Output of a DFT surrogate for known or invented materials (not simulated directly):

| Compound | Symmetry | Case | Theory | Remark | Result |
|---|---|---|---|---|---|
| PtCu<sub>3</sub>Au<sub>4</sub>(20-1) surface | C2/m | - | ML-DFT-r2SCAN | - | surface formation energy 1.20 J m⁻² |
| CaY3Sb4 | P2/c | - | ML-DFT-r2SCAN | - | ρ(300 K) 30.9 μΩ-cm |
| amorphous Si83Y17 oxide | - | - | ML-DFT-r2SCAN | a learned potential made the glass | estimated electronic gap counting tail states 4.86 eV |
| NaLaI<sub>4</sub> | P2/m | - | ML-r2SCAN+rVV10 | - | effective mass of holes 1.47 m₀ |
| LiCoTe<sub>2</sub> | R-3m | - | ML-r2SCAN+rVV10 | - | estimated energy gap 0.03 eV |
| CsCaY<sub>5</sub>Zn<sub>4</sub>Te<sub>13</sub> | I-4 | - | ML-HSEsol | without LO-TO splitting | highest-frequency Γ mode without LO–TO splitting 208 1/cm |
| amorphous Al59Ta24Si17 oxide | - | - | ML-DFT-r2SCAN | a learned potential made the glass | per-atom formation energy -3.03 eV atom⁻¹ |
| NaSbO<sub>3</sub>/YScO<sub>3</sub> interface, coherently strained to (001)-oriented KTaO<sub>3</sub> | - | - | an ML model of a dielectric-dependent hybrid with spin–orbit coupling | this method failed a lab check | conduction band step from NaSbO<sub>3</sub> to YScO<sub>3</sub> 3.95 eV |
| Ag<sub>2</sub>BeSnS<sub>4</sub> | I-4 | Sb substitutional on Sn | ML-r2SCAN with HSE06 band edges | further charges may be stable | ε(0/+) − E<sub>v</sub> 1.21 eV |
| a-Zr<sub>19</sub>Sb<sub>6</sub>Te<sub>36</sub>Se<sub>39</sub> | - | - | ML-r2SCAN+rVV10 | a learned potential made the glass | elastic modulus 24.7 GPa |
| Cr<sub>3</sub>P<sub>6</sub>O<sub>6</sub>N<sub>8</sub> | P-3 | - | ML-DFT-HSE06 | - | estimated energy gap 3.17 eV |
| Li<sub>6</sub>UGe<sub>3</sub>P<sub>3</sub>Se<sub>24</sub> | Cm | - | ML-r2SCAN+rVV10 | - | electron band mass 4.6 m₀ |
| Cu3VTe4 | P-43m | Si on V's site | ML-r2SCAN+rVV10 with HSE06 band edges | further charges may be stable | acceptor ionization energy (−/0) 0.13 eV |
| Li<sub>2</sub>W(SO<sub>4</sub>)<sub>2</sub> | P2<sub>1</sub>/c | at 300 K | ML-r2SCAN+U | - | κ<sub>lat</sub> without phonon-isotope scattering 1.87 W/(m K) |
| a-(Al<sub>2</sub>O<sub>3</sub>)<sub>0.429</sub>(SiO<sub>2</sub>)<sub>0.429</sub>(TiO<sub>2</sub>)<sub>0.143</sub> | - | - | ML-DFT-HSE06 | a learned potential made the glass | estimated electronic gap counting tail states 4.52 eV |
| NaLiIn2Rh8 | P4mm | - | ML-r2SCAN+rVV10 | - | estimated energy gap 0.00 eV |
| Sc<sub>2</sub>O<sub>3</sub>(110) covered by Ir(111) | - | - | ML-r2SCAN+rVV10 with HSE06 band edges | - | electron barrier height 2.77 eV |
| Zr<sub>6</sub>IrGa(201) surface | Pm-3 | - | ML-DFT-PBEsol | - | workfunction 3.80 eV |
| amorphous Si52Zr31Mg17 oxide | - | - | ML-DFT-r2SCAN | a learned potential made the glass | per-atom formation energy -3.10 eV atom⁻¹ |
| FeB(001) (Pnma)/KBr(100) (Fm-3m) interface | - | - | ML-r2SCAN+rVV10 with HSE06 band edges | this method failed a lab check | electron barrier height 2.24 eV |
| a-(Ta<sub>2</sub>O<sub>5</sub>)<sub>0.538</sub>(MgO)<sub>0.462</sub> | - | - | ML-DFT-r2SCAN | a learned potential made the glass | static k value 16.6 |
| a-Si<sub>0.91</sub>Zr<sub>0.09</sub>O<sub>0.511</sub>N<sub>0.992</sub> | - | - | ML-r2SCAN+rVV10 | a learned potential made the glass | energy of formation ΔE<sub>f</sub> -1.68 eV atom⁻¹ |
| LiCuMn<sub>2</sub>O<sub>4</sub> | C2/m | at 300 K | ML-r2SCAN+U | - | κ<sub>lat</sub> without phonon-isotope scattering 10.1 W/(m K) |
| β-Al<sub>1.5</sub>In<sub>0.25</sub>Ga<sub>0.25</sub>O<sub>3</sub>/β-AlIn<sub>x</sub>Ga<sub>1−x</sub>O<sub>3</sub> (x = 0.25) interface, coherently strained to (010)-oriented β-Ga<sub>2</sub>O<sub>3</sub> | - | - | an ML model of a dielectric-dependent hybrid with spin–orbit coupling | this method failed a lab check | conduction band step from β-Al<sub>1.5</sub>In<sub>0.25</sub>Ga<sub>0.25</sub>O<sub>3</sub> to β-AlIn<sub>0.25</sub>Ga<sub>0.75</sub>O<sub>3</sub> -0.35 eV |